{"formula": "zinc oxide (000-1)/ScCu interface", "xc": "ML-DFT-r2SCAN", "specific interfacial energy [J m-2]": -5.26}
{"formula": "beryllium telluride (110)/ZrCr2 interface", "xc": "ML-DFT-r2SCAN", "specific interfacial energy [J m-2]": 0.40}
{"formula": "AlGaSb2(001)/Sc3Si5 interface", "xc": "ML-DFT-r2SCAN", "specific interfacial energy [J m-2]": 0.49}
{"formula": "Ga2AsP(110)/gadolinium monosilicide interface", "xc": "ML-DFT-r2SCAN", "specific interfacial energy [J m-2]": -0.50}
{"formula": "zinc sulfide (110)/YAu interface", "xc": "ML-DFT-r2SCAN", "specific interfacial energy [J m-2]": -1.30}
{"formula": "CdZnTe2(001)/VPd2 interface", "xc": "ML-DFT-r2SCAN", "specific interfacial energy [J m-2]": 0.61}
{"formula": "AlGaN2(000-1)/dicobalt silicide interface", "xc": "ML-DFT-r2SCAN", "specific interfacial energy [J m-2]": 2.45}
{"formula": "β-Ga2O3(100)/Er5Si3 interface", "xc": "ML-DFT-r2SCAN", "specific interfacial energy [J m-2]": -4.44}
{"formula": "LaRh3 on 6H-SiC(0001)", "xc": "ML-DFT-r2SCAN", "specific interfacial energy [J m-2]": 0.62}
{"formula": "gallium nitride (10-10)/V2B3 interface", "xc": "ML-DFT-r2SCAN", "specific interfacial energy [J m-2]": 2.44}
{"formula": "O-terminated diamond(001)/VRh interface", "xc": "ML-DFT-r2SCAN", "specific interfacial energy [J m-2]": -3.57}
{"formula": "zinc telluride (001)/ditungsten boride interface", "xc": "ML-DFT-r2SCAN", "specific interfacial energy [J m-2]": 2.17}
{"formula": "cadmium sulfide (10-10)/Yb3Ge5 interface", "xc": "ML-DFT-r2SCAN", "specific interfacial energy [J m-2]": -0.66}
{"formula": "silicon(001)/dinickel boride interface, with segregated H", "xc": "ML-DFT-r2SCAN", "specific interfacial energy [J m-2]": 0.59}
{"formula": "Sn4As3 on Si(110)", "xc": "ML-DFT-r2SCAN", "specific interfacial energy [J m-2]": 0.59}
{"formula": "silicon(001)/VNi2Ga interface", "xc": "ML-DFT-r2SCAN", "specific interfacial energy [J m-2]": 0.17}
{"formula": "AlGaN2(0001)/ScNi interface", "xc": "ML-DFT-r2SCAN", "specific interfacial energy [J m-2]": -0.57}
{"formula": "aluminum antimonide (110)/TaIr interface", "xc": "ML-DFT-r2SCAN", "specific interfacial energy [J m-2]": 0.84}
{"formula": "indium arsenide (001)/copper interface", "xc": "ML-DFT-r2SCAN", "specific interfacial energy [J m-2]": 1.01}
{"formula": "silicon(110)/Ti2In5 interface, with segregated Pd", "xc": "ML-DFT-r2SCAN", "specific interfacial energy [J m-2]": 0.42}
{"formula": "aluminum phosphide (110)/cobalt interface", "xc": "ML-DFT-r2SCAN", "specific interfacial energy [J m-2]": 1.75}
{"formula": "aluminum phosphide (110)/trinickel boride interface", "xc": "ML-DFT-r2SCAN", "specific interfacial energy [J m-2]": 0.96}
{"formula": "YNi on H-terminated diamond(111)", "xc": "ML-DFT-r2SCAN", "specific interfacial energy [J m-2]": 0.00}
{"formula": "Cd2SeTe(110)/Au2Ga interface", "xc": "ML-DFT-r2SCAN", "specific interfacial energy [J m-2]": 0.38}
{"formula": "cadmium selenide (10-10)/hafnium monosilicide interface", "xc": "ML-DFT-r2SCAN", "specific interfacial energy [J m-2]": 0.36}
{"formula": "gallium arsenide (001)/ruthenium diboride interface", "xc": "ML-DFT-r2SCAN", "specific interfacial energy [J m-2]": 1.64}
{"formula": "aluminum arsenide (001)/Ta2AlC interface", "xc": "ML-DFT-r2SCAN", "specific interfacial energy [J m-2]": 1.08}
{"formula": "Ga2AsSb(001)/PtSn interface", "xc": "ML-DFT-r2SCAN", "specific interfacial energy [J m-2]": 0.60}
{"formula": "germanium(001)/titanium monoboride interface", "xc": "ML-DFT-r2SCAN", "specific interfacial energy [J m-2]": 1.33}
{"formula": "TiCu2Al on InP(001)", "xc": "ML-DFT-r2SCAN", "specific interfacial energy [J m-2]": 0.53}
{"formula": "In2AsP(110)/Zr3Cu4Si2 interface", "xc": "ML-DFT-r2SCAN", "specific interfacial energy [J m-2]": 0.28}
{"formula": "6H-SiC(0001)/trichromium silicide interface", "xc": "ML-DFT-r2SCAN", "specific interfacial energy [J m-2]": 2.74}